Surrogate-model predictions

Calculations on the O-on-Hf substitution with a single In atom replacing Hf as its nearest neighbour in monoclinic HfO2 with ML-estimated HSE06 (remark: shallow levels aren't counted) yield a -3/-4 level relative to the VBM of 4.52 eV.